Values estimated by a neural network (not first-principles results).

crystal	space group	system	functional	specific surface energy [J m-2]
Mg4NbOs4Sc3Se4	Fm-3m	(311) slab	ML-DFT-r2SCAN	1.06
Ca2Ge2Ru	C2/m	(11-2) slab	ML-DFT-r2SCAN	0.92
Fe2GaSbW2	I-42d	(110) slab	ML-r2SCAN+rVV10	2.79
GaNY3	Pm-3m	(110) slab	ML-r2SCAN+rVV10	1.52
RhSm5Te4	I4/mmm	(101) slab	ML-DFT-r2SCAN	0.67
OsRhRuSb6	C2/m	(31-2) slab	ML-DFT-r2SCAN	1.08
As9Ga14GeP7	I-42d	(211) slab	ML-DFT-r2SCAN	0.92
Au6Ge10Ni9Pt5	Imma	(141) slab	ML-DFT-r2SCAN	1.12